## RbLaS2 (space group P3), interstitial La, in the growth that favours it most
ML-r2SCAN+rVV10 with HSE06 band edges results
remark: further charges may be stable
midgap formation energy: 0.7 eV

## CaNaP3O9 (space group P-6c2, no. 188), sodium diffusion via vacancies, ion charge: 1, path: the easiest
ML-HSE06 on a learned potential's paths results
migration energy barrier: 0.9 eV

## strontium oxide SrO (space group Fm-3m, no. 225), oxygen diffusion via vacancies, ion charge: -2, path: the easiest
ML-HSE06 on a learned potential's paths results
migration energy barrier: 1.6 eV

## Co3O4(111) contacted by WSi2(110)
ML-r2SCAN+rVV10 with HSE06 band edges results
remark: this method failed a lab check
Schottky barrier to the conduction band: 1.3 eV